Estimated by a model fitted to DFT

## GaN, nearest-neighbor C(Ga)–F(i) pair
estimated DFT-HSE06 results
complex binding energy for (C(Ga)–F(i))^• from C(Ga)^• + F(i)^× (energy released on pairing): 1.74 eV

## HfO4Zr (space group Pc), nearest-neighbor W(Hf)–V(Hf) pair, ordered alloy
ML-predicted DFT-HSE06 results
remark: shallow levels aren't counted
charge-state transition level (8−/7−) under the CBM: 0.05 eV

## Si, nearest-neighbor Be(i)–Fe(i) pair
surrogate DFT-HSE06 results
remark: shallow levels aren't counted
charge-state transition level (1+/2+) referenced to the VBM: 0.02 eV

## monoclinic HfO2 (space group P21/c), nearest-neighbor Ag(Hf)–N(i) pair
surrogate DFT-HSE06 results
remark: shallow levels aren't counted
charge-state transition level (4−/2−) referenced to the VBM: 3.56 eV

## 4H-CSi (space group P63mc), La–vacancy pair moving on the Si sublattice, singly negative
ML-predicted DFT-r2SCAN results
migration barrier: 4.46 eV

## diamond-cubic Ge (space group Fd-3m), Sb on Ge's site next to interstitial N
surrogate DFT-HSE06 results
remark: shallow levels aren't counted
charge-state transition level (0/1+) referenced to the VBM: 0.19 eV

## quartz (O2Si) (space group P3221), nearest-neighbor Ba(Si)–Cu(i) pair
ML-DFT-HSE06 results
remark: shallow levels aren't counted
charge-state transition level (0/1+) referenced to the VBM: 2.41 eV

## InP, W interstitial migration, net charge +4
ML-DFT-r2SCAN results
migration barrier: 1.75 eV

## sapphire (Al2O3), nearest-neighbor C(O)–Cu(i) pair
ML-predicted DFT-HSE06 results
complex binding energy for Fermi energy at the valence band edge (energy released on pairing): -4.95 eV

## AlN, nearest-neighbor As(Al)–Ca(Al) pair
surrogate DFT-HSE06 results
remark: shallow levels aren't counted
charge-state transition level (3−/1−) referenced to the VBM: 5.41 eV

## beta-Ga2O3 (space group C2/m), nearest-neighbor Al(Ga)–C(Ga) pair
ML-DFT-HSE06 results
remark: shallow levels aren't counted
charge-state transition level (1+/2+) referenced to the VBM: 0.44 eV

## rutile GeO2 (space group P42/mnm), P interstitial migration, singly positive
estimated DFT-r2SCAN results
migration barrier: 1.49 eV

## 2H-MoS2, nearest-neighbor Ag(Mo)–P(S) pair
surrogate DFT-HSE06 results
complex binding energy for (Ag(Mo)–P(S))′ from Ag(Mo)^× + P(S)′ (energy released on pairing): 0.76 eV

## OZn, nearest-neighbor N(O)–K(i) pair
ML-estimated DFT-HSE06 results
complex binding energy for (N(O)–K(i))^× from N(O)′ + K(i)^• (energy released on pairing): 0.68 eV

## SeZn, Ge interstitial migration, net charge 0
ML-estimated DFT-HSE06 results
migration barrier: 0.67 eV

## zinc-blende SiGe (space group F-43m), Lu on Ge's site next to P on Ge's site, an ordered alloy
estimated DFT-HSE06 results
complex binding energy for neutral pair from neutral constituents (energy released on pairing): 1.4 eV

## zinc blende AsB (space group F-43m), Ag–vacancy pair moving on the B sublattice, singly positive
ML-predicted DFT-r2SCAN results
migration barrier: 3.4 eV

## baddeleyite (O2Zr), nearest-neighbor Sn(Zr)–Cl(i) pair
ML-estimated DFT-HSE06 results
remark: shallow levels aren't counted
charge-state transition level (2+/3+) referenced to the VBM: 0.17 eV

## beta-N4Si3 (space group P63/m), nearest-neighbor Ge(Si)–N(i) pair
estimated DFT-HSE06 results
complex binding energy for (Ge(Si)–N(i))^× from Ge(Si)^× + N(i)^× (energy released on pairing): 0.03 eV

## cubic SZn, nearest-neighbor Ga(Zn)–H(i) pair
ML-DFT-HSE06 results
complex binding energy for neutral pair from neutral constituents (energy released on pairing): 2.56 eV

## h-BN (space group P63/mmc), Al on B's site next to Cu on B's site
ML-DFT-HSE06 results
complex binding energy for (Al(B)–Cu(B))^× from Al(B)^× + Cu(B)^× (energy released on pairing): 0.7 eV

## wurtzite BeO (space group P63mc), Na on Be's site next to Zr on Be's site
ML-estimated DFT-HSE06 results
complex binding energy for Fermi energy at the conduction band edge (energy released on pairing): -0.67 eV

## diamond (C), nearest-neighbor N(i)–Na(i) pair
estimated DFT-HSE06 results
remark: shallow levels aren't counted
charge-state transition level (1+/2+) under the CBM: 5.3 eV

## C-type O3Y2, nearest-neighbor C(O)–Ni(Y) pair
estimated DFT-HSE06 results
complex binding energy for (C(O)–Ni(Y))′′′′ from C(O)′′ + Ni(Y)′′ (energy released on pairing): -0.46 eV

## ceria (CeO2) (space group Fm-3m), nearest-neighbor Hf(Ce)–Zr(Ce) pair
ML-estimated DFT-HSE06 results
complex binding energy for Fermi energy at mid-gap (energy released on pairing): 0.22 eV

## rock salt NZr (space group Fm-3m), Sc–vacancy pair moving on the Zr sublattice
ML-estimated DFT-r2SCAN results
migration barrier: 3.93 eV

## orthorhombic N2OSi2 (space group Cmc21), Nb interstitial migration, triply positive
ML-predicted DFT-r2SCAN results
migration barrier: 1.14 eV

## bixbyite In2O3 (space group Ia-3), nearest-neighbor Si(In)–H(i) pair
ML-DFT-HSE06 results
complex binding energy for Fermi energy at mid-gap (energy released on pairing): 0.3 eV

## GaInO4Zn (space group P2/m), nearest-neighbor W(Zn)–H(i) pair, ordered alloy
estimated DFT-HSE06 results
remark: shallow levels aren't counted
charge-state transition level (1+/2+) referenced to the VBM: 2.86 eV

## Au, Mg–vacancy pair moving on the Au sublattice
ML-predicted DFT-r2SCAN results
migration barrier: 0.55 eV

## CuAu-I ordered As2GaIn (space group P-4m2), nearest-neighbor Sr(In)–Li(i) pair, ordered alloy
ML-predicted DFT-HSE06 results
complex binding energy for neutral pair from neutral constituents (energy released on pairing): 1.03 eV

## rutile O2Ti, nearest-neighbor Na(i)–Ti(i) pair
ML-DFT-HSE06 results
complex binding energy for neutral pair from neutral constituents (energy released on pairing): 0.14 eV